compound, space group, theory, bulk modulus B0 [GPa]
Cu9P8O32, "P-1, triclinic", ML-r2SCAN, 58
NaFe(CO3)(SeO3), R3, ML-r²SCAN+U, 66